Estimates, from a fitted model

# ML-estimated Young's modulus [gigapascals]; ML-estimated average atomic volume [Å^3]; ML-estimated melting point [kelvin]
CaCu3Ti4S12 90 18.19 1295
Dy3Co2.09Al1.91 100 19.83 1233
TaC0.658Si0.282 [Fm-3m] 360 12.59 2896
CuMn2SO7 78 11.80 1165
Ta0.25Mn2.75 210 12.68 1661
Fe0.51Ni0.49B 330 8.08 1641
ZrTi4B4N 410 10.96 2760
Ba3Hg2H2Si3O12 78 13.99 1248
Ti0.135Nb0.405Ta0.22V0.24C 490 10.59 2992
Cr0.78Pt5.22P [P4/mmm] 210 14.67 1599
Hf0.29Zr0.71B2 524 10.09 3503
Mn0.76W0.24C 380 9.06 2082
Zr3Hf 110 23.0 1964
ScCo1.5Rh1.5Zn9 150 14.49 1230
NbVB 410 12.07 2543
Cr0.87Fe0.13 280 11.97 1788
B6C23 546 7.22 2178
Sm2CaAl2S7 78 21.8 1433
Tb2IrC2 150 16.41 2120
Fe2S3 (iron(III) sulfide) 100 15.86 1193
HfZrRuC3 350 11.69 2684
Sc2GaS 140 18.84 1825
Hf0.51Zr0.49B2 536 10.00 3511
Ta0.43Ti0.36V0.21C0.2O0.8 290 11.34 2192